Predictions of a model fitted to DFT for real and hypothetical materials (not calculations).

interface of InGaAs (In content 50%) with ZnSSe (Se content 87.5%) on a (001) GaAs substrate
functional: ML-HSE06 + SOC
remark: this method failed a lab check
valence band offset of the first layer with respect to the second layer: 1.11 eV

strontium pyrotantalate in Cmcm, Gd interstitial
functional: an ML model of the study of a defect (r2SCAN, against HSE06's band edges)
remark: further charges may be stable
defect formation enthalpy at mid-gap E_F under the growth conditions most favourable to the defect: -2.41 eV

ML GeSe on an In(101) electrode
functional: ML-r2SCAN+rVV10
unrelaxed interfacial cleavage energy: 0.54 J m⁻²

BaCuGa2 in R3m
functional: ML-r²SCAN
bulk modulus: 51.4 GPa